Machine-learning estimates, not calculations

Task: estimate the ML-estimated r2SCAN+rVV10 result for the Fe2B (101) (I4/mcm)/ZnGeN2 (100) (Pna21) interface (remark: this method failed a lab check: work of separation).
Answer: separation work 2.55 J/m²

Q: What does ML-estimated r2SCAN+rVV10 give for the RbCaF3 (100) (Pm-3m)/CdS (11-20) (P63mc) interface?
A: The separation work is 0.44 J/m².

Task: estimate the ML-estimated r2SCAN+rVV10 result for Pna21 BeSiN2(010) on R-3m BaGeF6(01-12).
Answer: separation work 1.32 J/m²

Q: What does ML-estimated r2SCAN+rVV10 give for the TiSi2 (001) (Fddd)/TiSe2 (0001) (P-3m1) interface?
A: The separation work is 0.99 J/m².